Estimated by a model fitted to DFT

| compound | symmetry | case | method | reaction energy gain for Lu_Hf(-1) + P_O(-1) → Lu_Hf–P_O(-2) [eV] |
|---|---|---|---|---|
| monoclinic HfO2 | P21/c | Lu-on-Hf substitution directly beside P substituting for O | ML-predicted HSE06 | -0.26 |